Estimated by a model fitted to DFT

Within ML-r2SCAN+rVV10, Pm-3n Mo3Ga(100) on R-3c InF3(10-14) (remark: this method failed a lab check: work of separation) is found to have an interface separation energy of 2.09 J m⁻². the Zr (0001)–Pd-ended PdCoO<sub>2</sub> (0001) interface was studied in ML-r2SCAN+rVV10 (remark: this method has passed no lab check, and failed one on pairs that react), where its work of interfacial separation per unit area equals 5.9 J m⁻². Within ML-r2SCAN+rVV10, WTe<sub>2</sub> (001) on a tetragonal YSi<sub>2</sub> (101) substrate is found to have an interface separation energy of 0.81 J m⁻². Within ML-r2SCAN+rVV10, NdTe (100) on a BaS (100) substrate (remark: this method failed a lab check: work of separation) is found to have an interface separation energy of 0.89 J m⁻². Within ML-r2SCAN+rVV10, MoSi<sub>2</sub> (110) on a Ge (110) substrate (remark: this method failed a lab check: work of separation) is found to have an interface separation energy of 2.06 J m⁻². TiC (100) on a FeGa<sub>3</sub> (001) substrate was studied in ML-r2SCAN+rVV10 (remark: this method failed a lab check: work of separation), where its interface separation energy equals 2.13 J m⁻². Within ML-r2SCAN+rVV10, NaMgF<sub>3</sub> (001) on a Bi<sub>2</sub>Al<sub>4</sub>O<sub>9</sub> (010) substrate is found to have an interface separation energy of 0.42 J m⁻². Within ML-r2SCAN+rVV10, P63/mcm Sc5Ge3(10-11) on Pnma Ni2Ge(101) is found to have an interface separation energy of 2.92 J m⁻². Within ML-r2SCAN+rVV10, YAg (100) on a tetragonal HfO<sub>2</sub> (100) substrate (remark: this method failed a lab check: work of separation) is found to have an interface separation energy of 2.43 J m⁻². CoPt (101) on a TbTe (100) substrate was studied in ML-r2SCAN+rVV10, where its interface separation energy equals 2.28 J m⁻². Within ML-r2SCAN+rVV10, Ti<sub>2</sub>GaN (0001) on a NbAs<sub>2</sub> (10-1) substrate is found to have an interface separation energy of 3.42 J m⁻². CoSi<sub>2</sub> (111) on a SiTe<sub>2</sub> (0001) substrate was studied in ML-r2SCAN+rVV10, where its interface separation energy equals 1.19 J m⁻². Within ML-r2SCAN+rVV10, P63/mmc La(0001) on R-3m Y2C(0001) is found to have an interface separation energy of 1.85 J m⁻². Mo<sub>3</sub>Al<sub>2</sub>C (110) on a ZnSiAs<sub>2</sub> (110) substrate was studied in ML-r2SCAN+rVV10 (remark: this method failed a lab check: work of separation), where its interface separation energy equals 2.16 J m⁻². MoSi<sub>2</sub> (001) on a FeCo (110) substrate was studied in ML-r2SCAN+rVV10, where its interface separation energy equals 4.4 J m⁻². RbO (011) on a BaTe<sub>3</sub> (101) substrate was studied in ML-r2SCAN+rVV10, where its interface separation energy equals 0.28 J m⁻².